ML-r2SCAN+rVV10 gives Pr2HBr7O2 (R3c) an electron effective mass of 1.95 m0.
ML-r2SCAN meta-GGA gives FeCa3O4 (Cm) an electron effective mass of 0.86 m0.
ML-r2SCAN meta-GGA gives Ir15La16SbO48 (P-1) an electron effective mass of 3.0 m0.
ML-r2SCAN+rVV10 predicts that MgCaTeSe (P63mc) has an electron effective mass of 0.46 m0.